Estimates, from a fitted model

# ML-estimated volume per atom [Å³]; ML-estimated bulk modulus [GPa]; ML-estimated Debye temperature [K]
monoclinic Zn9Bi8Cl10O16 (#4), 18.1, 44.7, 230
BaPd(PO3)4, 14.2, 38.5, 340
RbNaP2O6, 14.9, 33.4, 360
monoclinic WP3Ba2O11 (#14), 14.3, 62, 350
MnP4H18C4N4O12, 9.1, 24.3, 360
V5Zn, 14.0, 146, 400
lithium gallium molybdenum sulfide LiGaMo2S6, 19.0, 59, 330
Na2H18C3Br9N3, 15.5, 11.5, 190
TlZnTeS3, 26, 27.1, 190
Sc4Zn3Fe6Bi6O27, 12.7, 124, 390
K3SiAgSe4, 29, 21.4, 180
AsCrS4, 21, 25.5, 270
H4BBrO, 11.9, 11.8, 230
tantalum rhodium sulfide TaRhS, 15.3, 190, 300
tetragonal barium chromium copper oxide BaCrCu4O10 (#130), 13.4, 61, 320
C3O6P8, 18.8, 12.6, 260
cerium lead iodide CePbI4, 41, 17.3, 110
Co2PdBr8, 28, 13.5, 140
rhombohedral indium iridium oxide In3IrO (#167), 18.4, 114, 230
CaPr2Ta2O9, 13.5, 137, 420
manganese yttrium oxide MnY3O, 21, 79, 300
Mg0.96Mn0.04H2SO5, 9.8, 50.0, 510
calcium yttrium fluoride Ca0.3Y0.06F2.7, 15.9, 11.8, 210
CaH16S4C10N2O4, 11.3, 13.2, 270